Surrogate-model predictions

corundum-structured In2O3(11−20) covered by Al(001) was studied in ML-r2SCAN+rVV10 (remark: this method failed a lab check: a work of adhesion's change between two substrates), where its interfacial work of separation equals 2.48 J m⁻².

Within ML-r2SCAN+rVV10, Tl(0001) (P63/mmc) on a Ni3Si(111) (Pm-3m) substrate is found to have an interfacial work of separation of 1.95 J m⁻².

Within ML-r2SCAN+rVV10, BaSiO3(001) (P212121) on a Rb2O(111) (Fm-3m) substrate is found to have an interfacial work of separation of 0.39 J m⁻².

Within ML-r2SCAN+rVV10, Pmn21 WTe2(001) on R-3m ScAlCO(01-12) (remark: this method failed a lab check: work of separation) is found to have an interfacial work of separation of 0.48 J m⁻².

Within ML-r2SCAN+rVV10, MoSi2(110) covered by Ru(0001) (remark: this method has passed no lab check, and failed one on pairs that react) is found to have an interfacial work of separation of 4.84 J m⁻².

Nb4O5(100) (P42/nmc) on an Al(100) (Fm-3m) substrate was studied in ML-r2SCAN+rVV10, where its interfacial work of separation equals 2.69 J m⁻².

Within ML-r2SCAN+rVV10, I41/amd MoB(001) on P63mc GaN(10-10) (remark: this method failed a lab check: work of separation) is found to have an interfacial work of separation of 2.18 J m⁻².

Within ML-r2SCAN+rVV10, Ag(110) (Fm-3m) on a Bi2Se3O10(100) (C2/c) substrate (remark: this method failed a lab check: work of separation) is found to have an interfacial work of separation of 0.68 J m⁻².

Ti5Te4(110) (I4/m) on a SrAgP(10-12) (P63/mmc) substrate was studied in ML-r2SCAN+rVV10 (remark: this method failed a lab check: work of separation), where its interfacial work of separation equals 0.88 J m⁻².

PrCd(111) (Pm-3m) on a PdCoO2(01-15) (R-3m) substrate was studied in ML-r2SCAN+rVV10, where its interfacial work of separation equals 3.89 J m⁻².

Within ML-r2SCAN+rVV10, In(001) (I4/mmm) on a Co2MnGa(100) (Fm-3m) substrate is found to have an interfacial work of separation of 2.74 J m⁻².

Within ML-r2SCAN+rVV10, Al(111) (Fm-3m) on a BaMoO4(101) (I41/a) substrate (remark: this method failed a lab check: work of separation) is found to have an interfacial work of separation of 0.62 J m⁻².